Machine-learning estimates, not calculations

{"formula": "polar orthorhombic HfO2", "case": "Ta on Hf's site next to interstitial Cr", "xc": "ML-HSE06", "remark": "shallow levels aren't counted", "transition level for +5/+4 relative to the VBM [eV]": 1.22}
{"formula": "3C-SiC", "sg": "F-43m", "case": "single N interstitial adjacent to one Zn atom in place of a host Si atom", "xc": "ML-estimated HSE06", "remark": "shallow levels aren't counted", "+1/0 transition level relative to the CBM (downward) [eV]": 1.92}